Approximate values: calculated results with some random noise added.

The short answer is that the approximate r2SCAN+rVV10 with HSE06 band edges p-type Schottky barrier height for a CoAl (100) contact on cubic GeTe (100) (remark: this method failed a lab check: a barrier's change between two metals on one substrate) is 0.00 eV.
Going by approximate r2SCAN with HSE06 band edges, the p-type Schottky barrier height for AuGa2/β-Ga2O3 (100) (remark: this method failed its lab check) should be 3.90 eV.
Modelling P63/mmc Ti3Al(0001) on Pnma LaRhO3(110) (remark: this method failed a lab check: a barrier's change between two metals on one substrate) with approximate r2SCAN+rVV10 with HSE06 band edges, one finds that the p-type Schottky barrier height is about 1.9 eV.
Q: What is the approximate r2SCAN with HSE06 band edges p-type Schottky barrier height for TiZn3/SiGe (110) (remark: this method failed its lab check)? A: about 0.38 eV.
For the p-type Schottky barrier height of a TaNi2 (001) contact on LaCuO2 (01-12) (remark: this method failed a lab check: a barrier's change between two metals on one substrate), approximate r2SCAN+rVV10 with HSE06 band edges yields about 2.0 eV.
This section concerns a Nb3Si2 (110) contact on InGaAs2 (112) [zincblende (110)] (remark: this method failed a lab check: a barrier's change between two metals on one substrate), whose p-type Schottky barrier height in approximate r2SCAN+rVV10 with HSE06 band edges is about 0.3 eV.
Note on amorphous Lu2O3 on GaN (remark: a learned potential made the glass): ΔEv (barrier for holes) with approximate r2SCAN with hybrid band edges is about 0.58 eV.
Method: approximate r2SCAN+rVV10 with HSE06 band edges; property: p-type Schottky barrier height; structure: a Sr3SnO (111) contact on CaMg2Sb2 (0001) (remark: this method failed a lab check: a barrier's change between two metals on one substrate); value: 1.09 eV.
This section concerns NiSi/InAs (110) (remark: this method failed a lab check: a barrier's change between two contacts on one III–V crystal; this method failed a lab check: a barrier's change between two nitrides or other such compounds on Si or Ge), whose p-type Schottky barrier height in approximate r2SCAN with HSE06 band edges is about 0.89 eV.
For Nb5Sb4/SiGe (001) (remark: this method failed its lab check), the approximate r2SCAN with HSE06 band edges p-type Schottky barrier height is about 0.2 eV.
In this work, the p-type Schottky barrier height for CrP2/Si (111) (remark: this method failed its lab check) at the approximate r2SCAN with HSE06 band edges level is about 0.85 eV.
System: the a-HfO2–crystalline Ru3Ti interface, interfacial oxygen 7 nm⁻² (remark: a learned potential made the glass; doubtful); functional: approximate r2SCAN with HSE06 band edges; p-type Schottky barrier height: about 2.83 eV.
System: YGa/ZnO (000-1) (remark: this method failed its lab check); functional: approximate r2SCAN with HSE06 band edges; p-type Schottky barrier height: about 3.15 eV.
The table lists the approximate r2SCAN+rVV10 with HSE06 band edges p-type Schottky barrier height for a CuAl (11-2) contact on RbSmSe2 (10-14) (remark: this method failed a lab check: a barrier's change between two metals on one substrate; 4f levels left out) as 1.09 eV.
For reference, the approximate r2SCAN+rVV10 with HSE06 band edges p-type Schottky barrier height for Pm-3m LiTl(110) on F-43m AlSb(110) (remark: this method failed a lab check: a barrier's change between two metals on one substrate) is 0.25 eV.
Applied to Cmcm CrB(111) on Fddd Sc2Se3(001) (remark: this method failed a lab check: a barrier's change between two metals on one substrate), approximate r2SCAN+rVV10 with HSE06 band edges gives the p-type Schottky barrier height as about 0.25 eV.
Our approximate r2SCAN with HSE06 band edges estimate of the p-type Schottky barrier height for NiSi/Si (110), with Pd segregation (remark: this method failed its lab check) is about 1.06 eV.
